A fitted model's guesses (not simulated directly):

ML-r2SCAN+rVV10 with HSE06 band edges run on Pd (100) contact to SnO (001) (remark: this method failed a lab check) finished: Schottky barrier height for electrons = 0.03 eV
ML-r2SCAN+rVV10 with HSE06 band edges run on NdCd (110) contact to Rb2PtS2 (011) (remark: this method failed a lab check; 4f levels left out) finished: Schottky barrier height for electrons = 0.34 eV
ML-r2SCAN+rVV10 with HSE06 band edges run on Pm (0001) contact to BeS (110) (remark: this method failed a lab check; 4f levels left out) finished: Schottky barrier height for electrons = 1.08 eV
ML-r2SCAN+rVV10 with HSE06 band edges run on Hf2Te (001) contact to SnO2 (100) (remark: this method failed a lab check) finished: Schottky barrier height for electrons = -0.56 eV
ML-r2SCAN+rVV10 with HSE06 band edges run on β-W (100) contact to AlGa3N4 (010) [wurtzite (11-20)] (remark: this method failed a lab check) finished: Schottky barrier height for electrons = 1.27 eV
ML-r2SCAN+rVV10 with HSE06 band edges run on MgCu2 (110) contact to OsP2 (101) (remark: this method failed a lab check) finished: Schottky barrier height for electrons = 0.73 eV
ML-r2SCAN+rVV10 with HSE06 band edges run on Fm-3m YH2(111) on I4/mmm BaO2(001) (remark: this method failed a lab check) finished: Schottky barrier height for electrons = 1.65 eV
ML-r2SCAN+rVV10 with HSE06 band edges run on NbIr (110) contact to BiSe2 (100) (remark: this method failed a lab check) finished: Schottky barrier height for electrons = 0.53 eV
ML-r2SCAN+rVV10 with HSE06 band edges run on TaO2 (110) contact to NaErS2 (10-14) (remark: this method failed a lab check; 4f levels left out) finished: Schottky barrier height for electrons = 0.75 eV
ML-r2SCAN+rVV10 with HSE06 band edges run on Hf2Ge (101) contact to ZnAs2 (100) (remark: this method failed a lab check) finished: Schottky barrier height for electrons = 0.46 eV
ML-r2SCAN+rVV10 with HSE06 band edges run on Pb (111) contact to LaAsTe (100) (remark: this method failed a lab check) finished: Schottky barrier height for electrons = 0.19 eV
ML-r2SCAN+rVV10 with HSE06 band edges run on TiAlN2 (001) [rock salt (100)] contact to HgCdO2 (100) (remark: this method failed a lab check) finished: Schottky barrier height for electrons = 0.04 eV
ML-r2SCAN+rVV10 with HSE06 band edges run on MnPt (001) contact to Ba2SnO4 (001) (remark: this method failed a lab check) finished: Schottky barrier height for electrons = 0.77 eV
ML-r2SCAN+rVV10 with HSE06 band edges run on Co2MnGe (110) contact to ZrGeO4 (112) (remark: this method failed a lab check) finished: Schottky barrier height for electrons = 2.15 eV
ML-r2SCAN+rVV10 with HSE06 band edges run on PtSb (10-11) contact to Sr3V2O8 (0001) (remark: this method failed a lab check) finished: Schottky barrier height for electrons = 1.97 eV
ML-r2SCAN+rVV10 with HSE06 band edges run on Im-3m Nb(110) on P-421m BaTe3(100) (remark: this method failed a lab check) finished: Schottky barrier height for electrons = 1.00 eV
ML-r2SCAN+rVV10 with HSE06 band edges run on Ta4N5 (100) contact to MgIn2S4 (100) (remark: this method failed a lab check) finished: Schottky barrier height for electrons = 0.35 eV
ML-r2SCAN+rVV10 with HSE06 band edges run on P4/mmm TiAl(110) on Pna21 ZnCl2(010) (remark: this method failed a lab check) finished: Schottky barrier height for electrons = 1.49 eV
ML-r2SCAN+rVV10 with HSE06 band edges run on Cmc21 MoP2(010) on Cmcm Ta3N5(001) (remark: this method failed a lab check) finished: Schottky barrier height for electrons = 0.45 eV
ML-r2SCAN+rVV10 with HSE06 band edges run on Ra (110) contact to cubic CdS (110) (remark: this method failed a lab check) finished: Schottky barrier height for electrons = -0.04 eV
ML-r2SCAN+rVV10 with HSE06 band edges run on Pm-3m ScAl3(110) on P63cm YInO3(11-20) (remark: this method failed a lab check) finished: Schottky barrier height for electrons = 0.05 eV
ML-r2SCAN+rVV10 with HSE06 band edges run on Mo5Si3 (110) contact to Ba5Ta4O15 (0001) (remark: this method failed a lab check) finished: Schottky barrier height for electrons = 0.34 eV
ML-r2SCAN+rVV10 with HSE06 band edges run on Al (110) contact to orthorhombic NdAlO3 (001) (remark: this method failed a lab check; 4f levels left out) finished: Schottky barrier height for electrons = 2.26 eV
ML-r2SCAN+rVV10 with HSE06 band edges run on Zr (10-10) contact to CuGaTe2 (110) (remark: this method failed a lab check) finished: Schottky barrier height for electrons = 0.58 eV